Formula	Functional	Remark	Density ρ [g cm⁻³]
amorphous TiSrCaOx (Ti:Sr:Ca = 45:41:14)	ML-r2SCAN+rVV10	a learned potential made the glass	4.0
amorphous Fe25Y56B12Ta7	ML-r2SCAN	a learned potential made the glass	5.5
amorphous Si-Ga-O-N (cation ratio Si:Ga = 87:13, N/(N+O) = 0.35)	ML-r2SCAN+rVV10	a learned potential made the glass	2.8
amorphous AlSiZrOx (Al:Si:Zr = 65:20:15)	ML-r2SCAN+rVV10	a learned potential made the glass	3.4
amorphous GeInHfOx (Ge:In:Hf = 60:27:13)	ML-r2SCAN+rVV10	a learned potential made the glass	5.6
amorphous Mo40Hf39Al21 oxide	ML-r2SCAN+rVV10	a learned potential made the glass	6.2
amorphous Y38Si38Al24 oxide	ML-r2SCAN+rVV10	a learned potential made the glass	3.7
amorphous Hf66Sr20Si8Zr6 oxide	ML-r2SCAN+rVV10	a learned potential made the glass	7.6